Properties predicted by machine learning for possibly hypothetical materials (not simulated directly).

[ML-r²SCAN+U] CuBO3 (P21/m): electron effective mass = 2.04 m0
[ML-DFT (r2SCAN)] triclinic W7Al3Mn21Zr (P1): bulk modulus K = 116 GPa
[ML-r²SCAN on a learned potential's paths] orthorhombic Mg2SiO4 (Pnma), Va_Mg migration, ion charge: 2, path: the easiest: migration barrier = 0.82 eV
[ML-DFT (r2SCAN)] monoclinic AlGaAg2O4 (P2/m) (remark: without LO-TO splitting): maximum zone-center phonon frequency (no LO-TO splitting) = 724 cm-1
[ML-r²SCAN+rVV10] non-crystalline Zr0.46Y0.22Ba0.17Si0.15O1.72 (remark: a learned potential made the glass): Young's modulus = 93 GPa
[ML-DFT (r2SCAN)] Ba3Ti3Mo6W6N2 (R-3m), (0001) surface: surface energy = 0.24 J m⁻²
[ML-DFT (r2SCAN)] Mg2Sn2AsP3 (P4/m): mean κ_lat at 300 K with no phonon–isotope scattering (r2SCAN phonon BTE) = 12.2 W/(m K)
[ML-r²SCAN+rVV10] cubic Ge(111) with a hexagonal Zr3Al3C5(0001) overlayer (remark: this method failed a lab check): ideal work of separation (W_sep) = 2.26 J m⁻²